Machine-learning estimates, not calculations

ML-predicted HSE06 gives interstitial F next to interstitial H in 2H-WS2 (P63/mmc) a binding energy (Fermi level at the conduction band's bottom) of 0.27 eV. surrogate HSE06 predicts that a complex of N in place of one O atom and a Ni_i interstitial in alpha-quartz GeO2 (P3121) has a binding energy (positive if they attract) (N_O(-1) + Ni_i(0) → N_O–Ni_i(-1)) of 0.47 eV. estimated HSE06 gives a C_Se substitution next to a selenium vacancy in sphalerite ZnSe a defect-pair binding energy for C_Se(-2) + v_Se(0) → C_Se–v_Se(-2) of 0.45 eV. estimated HSE06 gives the 1NN complex of a single N atom replacing O with interstitial K in polar orthorhombic HfO2 a Fermi-level-dependent binding energy at the host's own trapped hole's level of -0.68 eV. ML-estimated HSE06 predicts that the first-neighbour pair formed by the Hf-on-Si substitution and a single Be atom replacing Si in β-Si3N4 has a binding energy with the Fermi level at the valence band's top of 0.71 eV. estimated HSE06 gives the Be_Al-Cu_i complex in α-Al2O3 a stabilization energy of the pair in Be_Al(-1) + Cu_i(+2) → Be_Al–Cu_i(+1) of 1.73 eV. ML-estimated HSE06 predicts that a complex of the Co interstitial and the O interstitial at nearest-neighbour separation in Hf0.5Zr0.5O2 in hafnia's polar orthorhombic form, with Hf and Zr in alternate (001) planes has an association energy for Co_i(+4) + O_i(0) → Co_i–O_i(+4) of 0.3 eV. ML-HSE06 predicts that substitutional W on the Cd site in the first coordination shell of the Nb_Cd substitutional defect in zinc-blende CdTe (F-43m) has a binding energy of the pair in charge state +2 of -0.15 eV. ML-HSE06 gives the Cl-on-Ge substitution and the Be_Ge substitutional defect on neighbouring sites in germanium a binding energy for all-neutral constituents of 2.49 eV. ML-predicted HSE06 gives P occupying one Ca site directly beside a single F vacancy in α-CaF2 a defect-pair binding energy for P_Ca(-1) + v_F(0) → P_Ca–v_F(-1) of 1.65 eV. ML-predicted HSE06 predicts that a single Cr interstitial paired with a single Mn interstitial at nearest-neighbour distance in diamond cubic Si (Fd-3m) has a binding energy (positive if they attract) (Fermi level at the conduction band's bottom) of 0.93 eV. estimated HSE06 predicts that the V_Si-N_i complex in zinc-blende SiGe (F-43m) (an ordered alloy) has a binding energy (positive if they attract) (v_Si(-1) + N_i(-1) → v_Si–N_i(-2)) of 1.34 eV. surrogate HSE06 gives the Cl_N-Ga_i complex in wurtzite GaN a pair binding energy at total charge +3 of -1.08 eV. ML-estimated HSE06 predicts that a nearest-neighbor pair of an aluminum vacancy and scandium on the lanthanum site in rhombohedral LaAlO3 has an energy lowering upon pairing, Sc_La(0) + v_Al(-3) → Sc_La–v_Al(-3) of 0.2 eV. ML-predicted HSE06 predicts that Ge on Sc's site next to N on O's site in bixbyite Sc2O3 has a binding energy (positive if they attract) (Ge_Sc(-1) + N_O(-1) → Ge_Sc–N_O(-2)) of 0.14 eV. ML-predicted HSE06 gives a Co atom at an interstitial site beside Te substituting for O in baddeleyite (ZrO2) a binding energy of the pair in charge state +7 of -1.56 eV. surrogate HSE06 predicts that Cd on Si's site next to Y on Hf's site in hafnon, HfSiO4 has a complex binding energy, Cd_Si(+1) + Y_Hf(0) → Cd_Si–Y_Hf(+1) of 0.55 eV. ML-predicted HSE06 predicts that the 1NN complex of one Ta atom in place of a host In atom with Sn occupying one In site in In0.5Ga0.5As, with In and Ga in alternate (001) planes (the real alloy is mostly random) has a binding energy (Fermi level at the valence band's top) of -0.53 eV. ML-predicted HSE06 gives B on Ga's site next to Cl on O's site in β-Ga2O3 (C2/m) a neutral binding energy of 0.84 eV. ML-HSE06 gives the nearest-neighbour configuration of one Cl atom in an interstitial position and one Be atom in place of a host Ti atom in anatase (TiO2) a stabilization energy of the pair in Be_Ti(-2) + Cl_i(-1) → Be_Ti–Cl_i(-3) of 0.59 eV. ML-predicted HSE06 gives a nearest-neighbor pair of Lu on the Si site and Hf at a Si site in sinoite (Si2N2O) a binding energy for E_F pinned at the conduction band's bottom of -0.9 eV. ML-predicted HSE06 gives one Nb atom in place of a host Zn atom directly beside La at a site normally held by In in crystalline InGaZnO4, with Ga and Zn ordered in rows a charge-conserving binding energy for La_In(0) + Nb_Zn(+1) → La_In–Nb_Zn(+1) of 0.13 eV. ML-predicted HSE06 gives the first-neighbour pair formed by Ga on the Zn sublattice and Ti substituting for Zn in wurtzite ZnO (P63mc) a binding energy of the neutral pair of -0.51 eV. estimated HSE06 gives Si substituting for C paired with an extra, interstitial Cl atom in 4H-SiC a reaction energy gain for Si_C(+1) + Cl_i(+1) + h⁺ → Si_C–Cl_i(+3) of 1.05 eV.